Machine-learning estimates, not calculations

monoclinic hafnium oxide (space group P21/c), vanadium interstitial adjacent to a Be atom occupying a Hf lattice site by ML-HSE06 -> binding energy E_b (> 0 is attractive) for neutral pair from neutral constituents 7.03 eV
diamond cubic silicon (space group Fd-3m), F–Cr defect pair (F_{i}–Cr_{i}) by surrogate HSE06 -> binding energy E_b (> 0 is attractive) for (Cr_{i}-F_{i})^{2+} from Cr_{i}^{1+} + F_{i}^{1+} -0.07 eV
rhombohedral lanthanum aluminate (space group R-3c), Nb–Mn defect pair (NbAl–MnAl) by estimated HSE06 (remark: shallow levels aren't counted) -> double acceptor level (1-/2-) below E_c 0.48 eV
wurtzite AlN (space group P63mc), Sc on Al's site next to interstitial Ni by ML-estimated HSE06 (remark: shallow levels aren't counted) -> donor level (1+/0) above E_v 2.54 eV
antiferrodistortive strontium titanate, Re–Re defect pair (ReTi–ReTi) by ML-predicted HSE06 (remark: shallow levels aren't counted) -> acceptor ionization energy (0/1-) 3.34 eV
periclase (magnesium oxide), Fe–Li defect pair (Fe_{i}–Li_{Mg}) by ML-HSE06 (remark: shallow levels aren't counted) -> donor level (1+/0) above E_v 3.29 eV
zinc-blende ZnS (space group F-43m), migration of the Ti interstitial, +1 charge state by estimated r²SCAN -> migration barrier 1.33 eV
hexagonal gallium nitride, Na–Mn defect pair (NaGa–MnGa) by ML-HSE06 (remark: shallow levels aren't counted) -> acceptor ionization energy (0/1-) 1.28 eV
monoclinic zirconia, N–Al defect pair (N_{i}–Al_{Zr}) by surrogate HSE06 -> binding energy E_b (> 0 is attractive) for (Al_{Zr}-N_{i})^{0} from Al_{Zr}^{1-} + N_{i}^{1+} 1.29 eV
tetragonal germanium dioxide, Cr–N defect pair (Cr_{i}–N_{O}) by surrogate HSE06 -> binding energy E_b (> 0 is attractive) for (N_{O}-Cr_{i})^{2+} from N_{O}^{0} + Cr_{i}^{2+} 1.4 eV
SiC (space group F-43m), Mn migration by the interstitial mechanism, 3C, charge 0 by ML-HSE06 -> migration barrier 2.36 eV
β-gallium oxide (space group C2/m), F–Ag defect pair (FO–AgGa) by surrogate HSE06 (remark: shallow levels aren't counted) -> acceptor ionization energy (0/1-) 1.57 eV